Hf₂Na₄CsF₁₃ is characterized by a room-temperature ML-estimated volume per atom of 15.0 Å³.
The standard ML-estimated volume per atom of NiSrSF is 16.4 Å³ per atom.